Learned estimates of DFT results for known or invented materials:

crystal & functional & interface energy [J/m²] \\
\hline
TiB/Ge (110) interface & ML-DFT (r2SCAN) & 1.17 \\
Cu$_3$Se$_2$/Si (100) interface & ML-DFT (r2SCAN) & 0.40 \\
OsO2 on GaSb(110) & ML-DFT (r2SCAN) & -1.86 \\
TaPd$_3$/InAlAs$_2$ (001) interface & ML-DFT (r2SCAN) & 0.59 \\
WSi$_2$/Ga$_2$AsP (001) interface & ML-DFT (r2SCAN) & 1.98 \\
Nb$_3$Au/ZnO (000$\bar{1}$) interface & ML-DFT (r2SCAN) & -1.21 \\
VIr on GaN(000-1) & ML-DFT (r2SCAN) & 1.06 \\
Gd5Si3 on β-Ga2O3(-201) & ML-DFT (r2SCAN) & -4.43 \\
BaGe/3C-SiC (100) interface & ML-DFT (r2SCAN) & 1.66 \\
LaTe/CdS (10$\bar{1}$0) interface & ML-DFT (r2SCAN) & -1.03 \\
Er on 4H-SiC(000-1) & ML-DFT (r2SCAN) & 0.77 \\
TiIr3 on GaSb(110) & ML-DFT (r2SCAN) & 0.81 \\
YIn on ZnTe(110) & ML-DFT (r2SCAN) & -0.74 \\
Pt$_5$Ga$_3$/CdTe (001) interface & ML-DFT (r2SCAN) & 0.71 \\
GdSi2 on 4H-SiC(000-1) & ML-DFT (r2SCAN) & 1.50 \\
ErZn$_{12}$/SiGe (100) interface & ML-DFT (r2SCAN) & 0.84 \\
Ca2In on InGaP2(110) & ML-DFT (r2SCAN) & -0.86 \\
VCoSi/4H-SiC (000$\bar{1}$) interface & ML-DFT (r2SCAN) & 2.66 \\
RhBi on c-BN(001) & ML-DFT (r2SCAN) & 5.01 \\
HfGa$_3$/CdSe (000$\bar{1}$) interface & ML-DFT (r2SCAN) & 0.45 \\
Zr$_3$In/AlN (0001) interface & ML-DFT (r2SCAN) & 1.08 \\
ScAg/6H-SiC (000$\bar{1}$) interface & ML-DFT (r2SCAN) & 1.18 \\
Hf$_2$Cu/BP (001) interface & ML-DFT (r2SCAN) & 0.50 \\
Sn/diamond (111) interface & ML-DFT (r2SCAN) & 3.46 \\